# Machine-learning estimates for known or invented materials

Calculations on a crystalline TaCo gate electrode on a-Al2O3 with ML-DFT-r2SCAN (remark: a learned potential made the glass) yield a unrelaxed work of separation of 3.14 J/m².